# Learned estimates of DFT results for real and hypothetical materials (not first-principles results)

We ran ML-r2SCAN meta-GGA on ordered Ba0.5Sr0.5Pt2 (No. 164) and found that its estimated bandgap is 0.0 eV.
We ran ML-r2SCAN meta-GGA on the (100) surface of Ni6OsZn (Fm-3m) and found that its E_surf is 2.5 J/m².
We ran ML-r2SCAN meta-GGA on Ca at infinite dilution in Co (No. 194) and found that its enthalpy of solution from the pure element is 2.8 eV.
We ran ML-r2SCAN with HSE06 band edges on C_O in CaSi4O9 (No. 188) (at the chemical potential limit most favorable to the defect) (remark: further charges may be stable) and found that its formation energy ΔE_f with the Fermi level at the center of the bandgap is 4.1 eV.
We ran ML-r2SCAN meta-GGA on ordered Sn0.875Ge0.125O2 (No. 1) and found that its estimated bandgap is 1.7 eV.
When La2MoO6 (No. 15) (at a temperature of 300 K) is calculated with ML-r2SCAN meta-GGA, the isotopically pure lattice thermal conductivity is 2.4 W/m-K.
We ran ML-GGA-PBEsol on Y6HfIn5O8 (No. 82) and found that its estimated bandgap is 0.0 eV.
When TaP(001) on a Sr3Ti2O7(001) substrate is calculated with ML-r2SCAN+rVV10 (remark: this method failed a lab check), the work of separation per unit area is 1.7 J/m².
We ran ML-r2SCAN+rVV10 with HSE06 band edges on a film of monoclinic Al2O3(100) on BaPdS2(110) and found that its VBO (Al2O3 relative to BaPdS2) is -3.5 eV.
When Sr6HfTe2Se6 (P1) is calculated with ML-DD-RSH-CAM with spin-orbit coupling, the estimated bandgap is 2.6 eV.
We ran ML-r2SCAN+U on MgAu2O4 (No. 139) and found that its formation energy per atom is -0.9 eV/atom.
We ran ML-HSE06 with spin–orbit coupling on the In0.3125Ga0.6875As0.375Sb0.625/InAlAs (In content 87.5%) heterojunction, pseudomorphic on InAs(001) (remark: this method failed a lab check) and found that its VBO (In0.3125Ga0.6875As0.375Sb0.625 relative to In0.875Al0.125As) is 0.5 eV.
When the (010) surface of TbFeB2 (Cmcm) is calculated with ML-r2SCAN meta-GGA, the E_surf is 1.7 J/m².
When monolayer SnS2 on Sb(01-12) is calculated with ML-r2SCAN+rVV10, the energy per unit area to separate the interface into unrelaxed slabs is 0.3 J/m².
We ran ML-r2SCAN meta-GGA on SmPd5Au4 (No. 51) and found that its intraband plasma frequency is 4.0 eV.
We ran ML-r2SCAN meta-GGA on LiGaTi2O6 (No. 162) and found that its hole effective mass is 2.1 mₑ.
We ran ML-r2SCAN+rVV10 on amorphous Hf–Sn–Te (44 at.% Hf, 17 at.% Sn and 39 at.% Te) (remark: a learned potential made the glass) and found that its mass density is 9.3 g/cc.
When the (100) facet of α-Li5AlO4 (from the bulk band edges) is calculated with ML-r2SCAN meta-GGA, the IP is 5.4 eV.
When the (001) facet of Mg2PdGa (No. 11) is calculated with ML-r2SCAN meta-GGA, the electron work function is 3.4 eV.
We ran ML-r2SCAN meta-GGA on CrNi2Pt9 (No. 8) and found that its estimated bandgap is 0.0 eV.
When RbAgZnCl4 (No. 11) is calculated with ML-r2SCAN+U+rVV10, the m_e* is 0.4 mₑ.
When Gd2Mg5Sn3O14 (I-4) is calculated with ML-r2SCAN meta-GGA, the estimated bandgap is 3.6 eV.
When Sc3Al5O12 (No. 230) is calculated with ML-r2SCAN+rVV10, the mean κ_lat at 300 K with no phonon–isotope scattering (r2SCAN phonon BTE) is 6 W/m-K.
We ran ML-r2SCAN+rVV10 on amorphous Ge–Te–Se (32 at.% Ge, 52 at.% Te and 16 at.% Se) (remark: a learned potential made the glass) and found that its formation energy per atom is 0.0 eV/atom.